Fe2NiPt (No. 119) was studied in ML-r2SCAN, where its resistivity × MFP along the best axis equals 8.3 ×10⁻¹⁶ Ω m².
Within ML-r2SCAN, CaZr2S4 (Cmcm) is found to have a resistivity × MFP along the best axis of 19.0 ×10⁻¹⁶ Ω m².